Estimates, from a fitted model

# ML-estimated Debye temperature Θ_D [kelvins]
AlPt2SbTa2: 237
MnPTe2: 167
H6Li3Rh: 496
Ni2SbSn: 286
CPd3Y: 266
NbSnZr: 267
MgNNi3: 342
tetragonal FSbSrZn (space group #129): 232